Q: What does ML-HSE06 with spin–orbit coupling give for the GaSb₀.₁₂₅As₀.₈₇₅/Ga₀.₅Al₀.₅As heterojunction, strained to GaP (110) (remark: this method failed a lab check)?
A: The conduction-band edge of Al₀.₅Ga₀.₅As above that of GaAs₀.₈₇₅Sb₀.₁₂₅ is 0.0 eV.

Q: What does ML-r²SCAN+rVV10 with HSE06 band edges give for β-silicon nitride-structured Si₃N₄ (0001) covered by Pt₃Sn (111)?
A: The electron barrier height is 4.3 eV.

Task: estimate the ML-r²SCAN+rVV10 with HSE06 band edges result for the C15 ZrW₂ (111)/cubic ZrOS (110) interface (remark: this method failed a lab check).
Answer: electron barrier height 0.7 eV

Task: estimate the ML-r²SCAN+rVV10 result for Fm-3m BaO(100) on I41/amd TiO2(101) (remark: this method failed a lab check).
Answer: work of interfacial separation 0.7 J m⁻²